Machine-learning estimates for materials that may not exist:

When a-Hf₀.₉₁Zr₀.₀₆Si₀.₀₃O₂ is calculated with ML-DFT-r2SCAN (remark: a learned potential made the glass), the static relative permittivity is 19.0.
When YRhGe₃ [I4] is calculated with ML-DFT-r2SCAN, the compression modulus is 105 GPa.
We ran ML-DFT-r2SCAN on hafnium carbodiimide [P2₁/c] and found that its modulus of rigidity is 48.5 GPa.
We ran ML-DFT-r2SCAN on crystalline LaN on amorphous ZrO2 (remark: a learned potential made the glass) and found that its unrelaxed work of separation is 2.52 J m-2.
When Im3̄m Ta(110)/I4₁/amd ScVO₄(110) is calculated with ML-r²SCAN+rVV10 with HSE06 band edges (remark: this method failed a lab check), the n-type Schottky barrier height is 0.37 eV.
When La₂RuCN₂ [Pmn2₁] is calculated with ML-DFT-PBEsol, the modulus of rigidity is 54 GPa.
When Lu3Ta on amorphous SiO2 is calculated with ML-DFT-r2SCAN (remark: a learned potential made the glass), the unrelaxed work of separation is 3.52 J m-2.
We ran ML-DFT-r2SCAN on Pt₃Si on a F-terminated diamond(100) substrate and found that its interface energy is -2.86 J m-2.
We ran ML-DFT-r2SCAN on Mg₃Be₆Te₄Se₃S₂ (101) [Cm] (from the bulk band edges) and found that its IP is 5.81 eV.
We ran ML-DFT-r2SCAN on MnFe₂TiO₆ [I4₁md] and found that its ε_∞ (r2SCAN) is 7.10.
When an interstitial hydrogen atom in indium borate [R3̄c] (in the growth that favours it most) is calculated with ML-r²SCAN with HSE06 band edges (remark: further charges may be stable), the midgap formation energy is 0.76 eV.
When LaGaSe₃ (112̄) [C2/m] is calculated with ML-r²SCAN+rVV10, the IP is 5.60 eV.